This document contains no calculations or measurements, only machine-learned estimates of what each named method would give. Some random noise has been added.

At the ML-predicted r2SCAN level, the bulk-to-interface transfer energy (dopant energy at the best interface site minus that in the semiconductor) for Al on the Si sublattice at the Si(111) face beneath a layer of V3Pt (remark: an idealized interface) is -1.1 eV.
Here the defect binding energy (pair and separate parts all uncharged, positive means bound) for bulk 2H-MoS2 with an extra Cl atom between lattice sites sitting right next to the Cl_i defect is given by ML-predicted HSE06 as 0.7 eV.
Turning to an extra Cu atom between lattice sites directly beside the N_Si substitutional defect in SiGe (F-43m), the ML-predicted HSE06 binding energy (drop in energy from two distant neutral defects to one neutral pair) amounts to 0.8 eV.
For interstitial N in the first coordination shell of the Ni_i defect in rutile SnO2, we find the ML-predicted HSE06 pairing energy (isolated neutral defects minus neutral pair, positive if bound) to be about 3.2 eV.
System: Se at a site normally held by Si in the interfacial region of LaSn3 (relaxed from COD 5910073)/Si(001) (remark: an idealized interface); functional: ML-predicted r2SCAN; interfacial dopant segregation energy: about -1.89 eV.
Next is an interstitial N atom and the In_Si substitutional defect on neighbouring sites in HfSiO4 (I41/amd), where ML-predicted HSE06 puts the neutral-pair binding energy (positive when the pair is more stable than its separate neutral parts) at 1.8 eV.
With ML-predicted HSE06, the binding energy (separated minus paired, all defects neutral) for litharge-type SnO containing the Bi_O substitutional defect and an extra Mn atom between lattice sites as nearest neighbours is 0.8 eV.
For a single Ni adatom adjacent to one F atom in place of a host Se atom in monolayer MoSe2, the pair binding strength (energy by which the neutral pair lies below its separate neutral constituents) expected from ML-predicted HSE06 is 0.60 eV.
Within the ML-predicted HSE06 approximation, the binding energy (separated minus paired, all defects neutral) for B at a site normally held by W in the first coordination shell of interstitial Pt in bulk 2H-WSe2 takes the value 3.41 eV.
